Surrogate-model predictions

Mg (101̄0) deposited on Hf₂Ge (112) | ML-r2SCAN+rVV10 | work of interfacial separation 2.4 J m⁻²
Bi₂Ru₂O₇ (110) deposited on Cu₂SiS₃ (010) | ML-r2SCAN+rVV10 (remark: this method failed a lab check: work of separation) | work of interfacial separation 1.9 J m⁻²
TiRe (100) deposited on Ge₂Sb₂Te₅ (0001) | ML-r2SCAN+rVV10 (remark: this method failed a lab check: work of separation) | work of interfacial separation 2.4 J m⁻²
VIr₃ (110) deposited on RuO₂ (110) | ML-r2SCAN+rVV10 | work of interfacial separation 3.3 J m⁻²
K (111) deposited on TaIrTe₄ (001) | ML-r2SCAN+rVV10 | work of interfacial separation 0.8 J m⁻²
P-62m Pd2Ge(10-10) on P212121 Ag2GeO3(001) | ML-r2SCAN+rVV10 (remark: this method failed a lab check: work of separation) | work of interfacial separation 2.1 J m⁻²
Fe₂O₃ (011̄2) deposited on CdP₂ (010) | ML-r2SCAN+rVV10 | work of interfacial separation 0.7 J m⁻²
WSi₂ (001) deposited on SrS (100) | ML-r2SCAN+rVV10 (remark: this method failed a lab check: work of separation) | work of interfacial separation 0.8 J m⁻²
Cu (110) deposited on NaInSe₂ (101̄4) | ML-r2SCAN+rVV10 (remark: this method failed a lab check: work of separation) | work of interfacial separation 1.2 J m⁻²
CeO₂ (111) deposited on KHoS₂ (0001) | ML-r2SCAN+rVV10 | work of interfacial separation 0.4 J m⁻²
Ti₈C₅ (011̄2) deposited on MgSiAs₂ (101) | ML-r2SCAN+rVV10 (remark: this method failed a lab check: work of separation) | work of interfacial separation 1.9 J m⁻²
AlB₂ (101̄1) deposited on LuPO₄ (110) | ML-r2SCAN+rVV10 (remark: this method failed a lab check: work of separation) | work of interfacial separation 0.7 J m⁻²